Estimated by a model fitted to DFT

* ScCl3(0001)/ScPdSb(110) junction: ML-predicted r2SCAN+rVV10 ideal work of separation 0.3 J/m2
* Cmcm ZrSi2(010) on P-3m1 Ag2F(10-10): ML-predicted r2SCAN+rVV10 ideal work of separation 2.8 J/m2
* MoSi-ended Mo3Si(001)/Ga(010) interface: ML-predicted r2SCAN+rVV10 (remark: this method has passed no lab check, and failed one on pairs that react) ideal work of separation 2.7 J/m2
* Ti2O3(11-20)/hexagonal CdSe(10-10) junction: ML-predicted r2SCAN+rVV10 (remark: this method failed a lab check: work of separation) ideal work of separation 0.6 J/m2
* AlP(110)/LaCrO3(100) junction: ML-predicted r2SCAN+rVV10 ideal work of separation 2.3 J/m2
* Nb3Sn(110)/Ba3W2O9(01-12) junction: ML-predicted r2SCAN+rVV10 (remark: this method failed a lab check: work of separation) ideal work of separation 1.6 J/m2
* Fm-3m LiF(100) on Pnma BiCuS2(001): ML-predicted r2SCAN+rVV10 ideal work of separation 0.2 J/m2
* bcc W(100)/CoSn2(101) junction: ML-predicted r2SCAN+rVV10 ideal work of separation 3.7 J/m2
* PdCoO2(01-15)/TiO2(100) [P42/mnm] junction: ML-predicted r2SCAN+rVV10 (remark: this method failed a lab check: work of separation) ideal work of separation 1.3 J/m2
* TaO2(100)/TiSe(10-10) junction: ML-predicted r2SCAN+rVV10 ideal work of separation 0.7 J/m2
* YAg(100)/PtSb(10-10) junction: ML-predicted r2SCAN+rVV10 ideal work of separation 3 J/m2
* TiSi2(111) [Fddd]/Hf3Al3C5(0001) junction: ML-predicted r2SCAN+rVV10 ideal work of separation 2.4 J/m2
* MgO(100)/Ca3SnO(100) junction: ML-predicted r2SCAN+rVV10 ideal work of separation 0.4 J/m2
* P6/mmm BaAg5(0001) on Pm-3m MgPd(100): ML-predicted r2SCAN+rVV10 ideal work of separation 2.4 J/m2
* NiAl(110)/NaInSe2(10-11) junction: ML-predicted r2SCAN+rVV10 (remark: this method failed a lab check: work of separation) ideal work of separation 0.6 J/m2
* YGe(010)/Y2BiO2(001) junction: ML-predicted r2SCAN+rVV10 ideal work of separation 2.1 J/m2
* VN(001)/V(110) interface: ML-predicted r2SCAN+rVV10 (remark: this method has passed no lab check, and failed one on pairs that react) ideal work of separation 4 J/m2
* Nb3S4(11-20)/NbAs(001) junction: ML-predicted r2SCAN+rVV10 ideal work of separation 2.7 J/m2
* HfH2(101)/ZrOS(100) junction: ML-predicted r2SCAN+rVV10 (remark: this method failed a lab check: work of separation) ideal work of separation 1.9 J/m2
* Nb5Si3(100)/AgYTe2(001) junction: ML-predicted r2SCAN+rVV10 (remark: this method failed a lab check: work of separation) ideal work of separation 1.6 J/m2
* Ga2Te5(100)/Bi2O2Te(101) junction: ML-predicted r2SCAN+rVV10 ideal work of separation 0.3 J/m2
* PdAs2(100)/Al(111) junction: ML-predicted r2SCAN+rVV10 ideal work of separation 1.6 J/m2
* P63/m Nb3S4(10-10) on Pm-3m TmIn3(110): ML-predicted r2SCAN+rVV10 ideal work of separation 1.8 J/m2
* Ca3VN3(001)/Bi2GeO5(110) junction: ML-predicted r2SCAN+rVV10 ideal work of separation 1.8 J/m2
* AlB2-type YSi2(10-11)/PrMg(110) junction: ML-predicted r2SCAN+rVV10 ideal work of separation 2 J/m2
* Pnnm OsSb2(010) on Cmcm TlI(010): ML-predicted r2SCAN+rVV10 ideal work of separation 0.3 J/m2
* HfTe2(0001)/Ba2OTe(001) junction: ML-predicted r2SCAN+rVV10 (remark: this method failed a lab check: work of separation) ideal work of separation 0.4 J/m2
* P42/mnm TaO2(100) on Pnma SrCaSn(001): ML-predicted r2SCAN+rVV10 (remark: this method failed a lab check: work of separation) ideal work of separation 1.1 J/m2
* BeO(10-10)/LaSeF(10-10) junction: ML-predicted r2SCAN+rVV10 ideal work of separation 1 J/m2
* bcc W(110)/Rh2P(111) junction: ML-predicted r2SCAN+rVV10 ideal work of separation 3.8 J/m2
* Fm-3m Ni(111) on P-3m1 La2O2Se(0001): ML-predicted r2SCAN+rVV10 (remark: this method failed a lab check: work of separation) ideal work of separation 1.3 J/m2
* V2C(110)/Pd(111) interface: ML-predicted r2SCAN+rVV10 (remark: this method has passed no lab check, and failed one on pairs that react) ideal work of separation 4.5 J/m2